Rough figures, taken from calculations and perturbed at random

polar orthorhombic HfO2, Y–vacancy pair moving on the Hf sublattice, charge state -5 | approximate r²SCAN (remark: The r2SCAN search in the smaller supercell gave a path whose top lies 0.7 eV above this path's highest saddle in that same cell; The guest and the vacancy have formal charges of one sign, so they may repel, and be kept together only by the definition) | migration barrier (along [0 0 1]) 2.13 eV
3C-SiC, P-vacancy pair (P(Si)–V(Si)) | approximate HSE06 (remark: P_Si–v_Si can rearrange into a lower defect) | transition level above valence band (0/-1) 1.82 eV
C (space group Fd-3m), Al on C's site next to Mg on C's site | approximate HSE06 | transition level above valence band (+1/0) 1.4 eV
2H-WSe2 (space group P6_3/mmc), P-vacancy pair (P(Se)–V(W)) | approximate HSE06 (remark: P_Se–v_W(-3) may not be converged; P_Se–v_W can rearrange into a lower defect) | binding energy (positive if they attract) (P_Se(-1) + v_W(-2) → P_Se–v_W(-3)) -0.38 eV